Estimates, from a fitted model

ML-estimated elastic constant C11 [GPa]:
Ce3Ga | 52
Sr(HO)2 | 87
Rb2Sn3Br2Cl6 | 26.7
Sm0.15Ce0.85B6.2 | 459
Co0.64Mn0.36 | 191
cesium magnesium fluoride (CsMgF3) | 84
Li0.464Ag0.464Na2.07YCl6 | 34.8
Fe2.925Ca0.081Mg0.069Al1.9Si2.9Pt0.1O12 | 302